According to ML-r2SCAN, Mn3Co3S8 (space group No. 166) has a stiffness matrix element C33 of 158 GPa.
According to ML-r2SCAN+rVV10, Mg3Bi2Te6 (space group No. 166) has a stiffness matrix element C33 of 50 GPa.
At the ML-r2SCAN level, BaMgIn2Zn (space group No. 119) shows a stiffness matrix element C33 of 65 GPa.
According to ML-r2SCAN, Ra10Zr7Ta8SiO46 (space group No. 149) has a stiffness matrix element C33 of 188 GPa.
According to ML-r2SCAN, Ti6Sn7O26 (space group No. 14) has a stiffness matrix element C33 of 395 GPa.
According to ML-r2SCAN, BaPdZn (space group No. 62) has a stiffness matrix element C33 of 60 GPa.
According to ML-r2SCAN, Ba2Pt6SiB (space group No. 166) has a stiffness matrix element C33 of 173 GPa.
According to ML-r2SCAN+rVV10, Sb4PdPtS8 (space group P21) has a stiffness matrix element C33 of 51 GPa.
According to ML-r2SCAN, LuCrWC2 (space group No. 119) has a stiffness matrix element C33 of 297 GPa.
According to ML-r2SCAN, Ca15Ta20Al15Si13Ge3 (space group No. 166) has a stiffness matrix element C33 of 146 GPa.
At the ML-r2SCAN level, Mg2Mn2Cr5SiB8 (space group Pbam) shows a stiffness matrix element C33 of 338 GPa.
According to ML-r2SCAN, Dy4GaP3 (space group No. 63) has a stiffness matrix element C33 of 156 GPa.
According to ML-r2SCAN, Y3Rh2Co (space group No. 123) has a stiffness matrix element C33 of 164 GPa.
At the ML-r2SCAN level, BaAl4Ir5Rh (space group No. 141) shows a stiffness matrix element C33 of 232 GPa.
According to ML-r2SCAN, CsPb (space group No. 142) has a stiffness matrix element C33 of 23 GPa.
According to ML-r2SCAN, Ti2Np2Ge (space group I4/mmm) has a stiffness matrix element C33 of 129 GPa.